Rough figures, taken from calculations and perturbed at random

{"formula": "wurtzite GaN", "case": "Sn substituting for Ga and the As-on-N substitution side by side", "xc": "approximate HSE06", "binding energy (positive if they attract) (Fermi level at mid-gap) [eV]": -0.21}
{"formula": "silicon", "case": "interstitial Pd in charge state 0", "xc": "approximate r2SCAN", "activation energy for migration (in all three dimensions) [eV]": 0.23}
{"formula": "SiO2", "sg": "P3221", "case": "He migration by the interstitial mechanism, α-quartz, charge 0", "xc": "approximate HSE06", "rate-limiting migration barrier (along [0 0 1]) [eV]": 0.05}
{"formula": "zinc-blende ZnS", "case": "Cl_i(-1)", "xc": "approximate r2SCAN", "migration energy (in all three dimensions) [eV]": 0.04}
{"formula": "zinc-blende BAs", "case": "extra, interstitial H atom beside As at a B site", "xc": "approximate HSE06", "ε(0/-1) − E_V [eV]": 1.4}
{"formula": "monoclinic ZrO2", "sg": "P21/c", "case": "vacant O site beside an O vacancy", "xc": "approximate HSE06", "location of ε(-1/-2) above the valence band edge [eV]": 4.95}
{"formula": "zinc-blende GaAs", "case": "nitrogen atom occupying an arsenic site next to tin in place of one gallium atom", "xc": "approximate HSE06", "binding energy of the -1 complex [eV]": 0.26}
{"formula": "α-Al2O3", "case": "one C atom in place of a host Al atom in the first coordination shell of a vacancy left by a missing Al atom", "xc": "approximate HSE06", "remark": "v_Al can rearrange into a lower defect", "binding energy with pair and constituents neutral [eV]": 5.33}
{"formula": "Sc2O3", "sg": "Ia-3", "case": "-2 state of interstitial S atoms, bixbyite", "xc": "approximate r2SCAN", "remark": "In r2SCAN a form with the displaced host atom further from the guest, or the host further rearranged, lies up to 1.1 eV below the lowest compact form", "diffusion barrier (in all three dimensions) [eV]": 1.64}
{"formula": "fcc Rh", "case": "H interstitial", "xc": "approximate r2SCAN", "migration barrier (in all three dimensions) [eV]": 0.49}
{"formula": "ferroelectric orthorhombic HfO2", "case": "1NN complex of one N atom in place of a host O atom with one F atom in place of a host O atom", "xc": "approximate HSE06", "(0/-2) level measured from the valence band maximum [eV]": 5.91}
{"formula": "alpha-SnO", "sg": "P4/nmm", "case": "Ga on Sn's site next to K on Sn's site", "xc": "approximate HSE06", "charge-neutral pair binding energy [eV]": 0.62}
{"formula": "rutile SnO2", "case": "N replacing an O atom", "xc": "approximate HSE06", "remark": "N_O(+4) may not be converged; the host may rearrange around N_O(+4)", "transition level above valence band (+4/0) [eV]": 0.02}
{"formula": "Hf0.5Zr0.5O2 in hafnia's polar orthorhombic form, with Hf and Zr in alternate (001) planes", "case": "nearest-neighbour configuration of the H_i defect and an interstitial H atom", "xc": "approximate HSE06", "transition level above valence band (0/-2) [eV]": 4.45}
{"formula": "zinc-blende GaP", "case": "interstitial Ti atom [+1], unpaired electrons: 3", "xc": "approximate r2SCAN", "energy barrier for diffusion (excluding formation) (in all three dimensions) [eV]": 1.75}
{"formula": "cubic Y2O3", "sg": "Ia-3", "case": "nearest-neighbour configuration of the Al_Y substitutional defect and the H_i defect", "xc": "approximate HSE06", "binding energy for all-neutral constituents [eV]": -0.2}